ML-HSE06 predicts that SrMgInSN3 (P-1) has an estimated band gap of 2.30 eV.
ML-HSE06 predicts that CuMnPdO4 (Imma) has an estimated band gap of 0.48 eV.